Source of all values: a machine-learned model estimating the named method's output, not calculations or measurements. Some random noise has been added.

In ML-predicted HSE06, the defect-pair binding energy associated with Ta occupying one Ge site and the Cl_Ge substitutional defect side by side in Ge (Fd-3m) (remark: all defects neutral) is 2.0 eV.
The binding energy (energy released when two neutral defects form a neutral pair) that ML-predicted HSE06 assigns to the nearest-neighbour configuration of Be on the Ge sublattice and a vacant Si site in SiGe is about 1.42 eV.
For the first-neighbour pair formed by a single F atom replacing Ge and substitutional Pt on the Ge site in SiGe, ordered as zinc blende (the real alloy is random), the complex binding energy (sum of the two neutral formation energies minus that of the neutral pair) expected from ML-predicted HSE06 is 0.5 eV.
With the ML-predicted HSE06 functional, the binding energy (energy released when two neutral defects form a neutral pair) for Mg on the Si sublattice paired with one Pd atom in an interstitial position at nearest-neighbour distance in silicon works out to 2.1 eV.
As for the complex formed when the Cu interstitial joins a monovacancy with two Bi substituted in its first shell in Si, the interstitial binding energy (relative to the existing neutral cluster and a distant neutral interstitial, positive if bound) with ML-predicted HSE06 comes out at 2.8 eV.
System: an interstitial H atom added to a vacancy decorated with two Zn on adjacent substitutional sites in silicon; functional: ML-predicted HSE06; capture energy (drop in energy on adding one neutral interstitial to the neutral cluster): about 2.4 eV.
Checked the ML-predicted HSE06 binding energy of the added interstitial for the PV cluster in Ge after capturing an interstitial Pt atom (remark: all defects neutral) and got 3.95 eV.
Next is Mg at a site normally held by Si directly beside the Sc-on-Si substitution in SiGe, ordered as zinc blende (the real alloy is random), where ML-predicted HSE06 puts the pair binding strength (energy by which the neutral pair lies below its separate neutral constituents) at about 0.5 eV.
Property: neutral-state binding energy; system: the 1NN complex of a substitutional Fe atom with Br on a host lattice site in Ge; ML-predicted HSE06 value: about 1.8 eV.
For the defect in Ge made by adding the H_i defect to a dopant-vacancy complex of composition SiV, the ML-predicted HSE06 trap binding energy (last interstitial only, all species neutral, positive if trapped) is 2.38 eV.
Density functional theory with ML-predicted HSE06 puts the complex binding energy (sum of the two neutral formation energies minus that of the neutral pair) for one Au atom in place of a host Ge atom as a nearest neighbour of substitutional Mn on the Si site in SiGe (F-43m) at 0.47 eV.
For a system consisting of the AsMgV complex in silicon (remark: all defects neutral), the ML-predicted HSE06 overall binding energy is 4.7 eV.
We report the ML-predicted HSE06 neutral-interstitial binding energy for one Co atom in an interstitial position added to a vacancy whose nearest neighbours include four Se in Si (Fd-3m) as 0.24 eV.
For reference, the ML-predicted HSE06 pair stabilization energy (energy saved by combining two neutral defects into a neutral complex) for an extra Nb atom between lattice sites paired with a substitutional Pd atom at nearest-neighbour distance in Ge (Fd-3m) is 2.2 eV.
ML-predicted HSE06 predicts the binding energy (separated minus paired, all defects neutral) for an interstitial Au atom immediately neighbouring the In_Si substitutional defect in Si to be 1.2 eV.
With the ML-predicted HSE06 functional, the sequential binding energy (energy with which the preformed neutral cluster holds one further neutral interstitial) for W at an interstitial site bound to a single AlV defect in Ge works out to about 2.7 eV.
